Estimates for ideal, clean interfaces

ML-predicted r2SCAN+rVV10 run on Pd2Si (0001)/AlTaO4 (001) (remark: this method failed a lab check: work of separation) finished: ideal work of separation = 0.98 J/m²
ML-predicted r2SCAN+rVV10 run on hexagonal Co (10-10)/LaTe (100) finished: ideal work of separation = 2.06 J/m²
ML-predicted r2SCAN+rVV10 run on NbC (100)/PtSb (10-11) finished: ideal work of separation = 1.99 J/m²
ML-predicted r2SCAN+rVV10 run on P-62m TaN(10-11) on Immm Rb2PtS2(001) (remark: this method failed a lab check: work of separation) finished: ideal work of separation = 0.46 J/m²
ML-predicted r2SCAN+rVV10 run on Cu2WS4 (001)/YN (100) finished: ideal work of separation = 0.51 J/m²
ML-predicted r2SCAN+rVV10 run on NaHF2 (11-20)/Mg3Sb2 (0001) finished: ideal work of separation = 0.75 J/m²
ML-predicted r2SCAN+rVV10 run on In (101)/WTe2 (001) finished: ideal work of separation = 0.48 J/m²
ML-predicted r2SCAN+rVV10 run on NiSi2 (110)/ScRh3 (100) finished: ideal work of separation = 4.52 J/m²
ML-predicted r2SCAN+rVV10 run on SrPd5 (0001)/hexagonal Co (10-11) finished: ideal work of separation = 3.47 J/m²
ML-predicted r2SCAN+rVV10 run on PdGa (111)/PdGe (011) finished: ideal work of separation = 2.61 J/m²
ML-predicted r2SCAN+rVV10 run on V2AlC (0001)/ErAs (100) finished: ideal work of separation = 2.76 J/m²
ML-predicted r2SCAN+rVV10 run on Fd-3m TiW(110) [bcc (110)] on P42/mnm RuO2(110) finished: ideal work of separation = 5.23 J/m²
ML-predicted r2SCAN+rVV10 run on Ti3B4 (001)/Xe (110) (remark: this method failed a lab check: work of separation) finished: ideal work of separation = 0.22 J/m²
ML-predicted r2SCAN+rVV10 run on GaSb (100)/InP (100) finished: ideal work of separation = 2.53 J/m²
ML-predicted r2SCAN+rVV10 run on Pnma GdAlO3(001) on Pnma ScAlO3(001) finished: ideal work of separation = 3.55 J/m²
ML-predicted r2SCAN+rVV10 run on YScO3 (001)/BaGeO3 (001) finished: ideal work of separation = 1.38 J/m²
ML-predicted r2SCAN+rVV10 run on Ni2In3 (01-11)/ThTe (110) finished: ideal work of separation = 1.74 J/m²
ML-predicted r2SCAN+rVV10 run on YIr2 (111)/TiRu (100) finished: ideal work of separation = 4.17 J/m²
ML-predicted r2SCAN+rVV10 run on Cr3C (011)/BiGaO3 (001) (remark: this method failed a lab check: work of separation) finished: ideal work of separation = 2.52 J/m²
ML-predicted r2SCAN+rVV10 run on ErMg (110)/Ta6S (10-1) finished: ideal work of separation = 2.8 J/m²
ML-predicted r2SCAN+rVV10 run on Ni3Ge (110)/VN (100) finished: ideal work of separation = 2.98 J/m²
ML-predicted r2SCAN+rVV10 run on Ca(111) on LaPO4(001) (monazite structure) (remark: this method failed a lab check: a work of adhesion's change between two substrates) finished: ideal work of separation = 1.02 J/m²
ML-predicted r2SCAN+rVV10 run on HoRh (110)/ScNiSb (110) (remark: this method failed a lab check: work of separation) finished: ideal work of separation = 2.55 J/m²
ML-predicted r2SCAN+rVV10 run on Pm-3m ScPt(110) on F-43m AlP(100) (remark: this method failed a lab check: work of separation) finished: ideal work of separation = 1.98 J/m²